Properties predicted by machine learning (not first-principles results):

| crystal | space group | system | functional | ionisation energy [eV] |
|---|---|---|---|---|
| HgTiMoO6 | Pbcn | (010) surface | ML-r2SCAN | 7.60 |
| CsRbKAuPb3Sn | Pmn21 | (112) surface | ML-r²SCAN+rVV10 | 2.85 |
| Hf2ON2(20-1) slab | No. 12 | - | ML-r²SCAN+rVV10 | 6.11 |
| magnesium nickel palladium oxide MgNiPdO6 | No. 43 | (011) surface | ML-r2SCAN | 6.82 |
| Zn2MnSe3 | Cc | (010) surface | ML-r²SCAN+rVV10 | 5.93 |
| Sn3SiO5(010) slab | No. 9 | - | ML-r2SCAN | 5.18 |
| Mn2MgO4 | I41/amd | (001) surface | ML-r2SCAN | 4.92 |
| BiYO2Te(110) slab | No. 63 | - | ML-r2SCAN | 4.64 |
| sodium yttrium tantalum nitride Na7YTa7N15 | No. 156 | (10-10) surface | ML-r²SCAN+rVV10 | 4.02 |
| sodium calcium thallium fluoride NaCaTlF6 | No. 163 | (10-10) surface | ML-r2SCAN | 8.51 |
| B2O2S | P-1 | (001) surface | ML-r²SCAN+rVV10 | 6.63 |
| magnesium aluminum selenide Mg3Al2Se6 | No. 166 | (0001) surface | ML-PBEsol | 5.13 |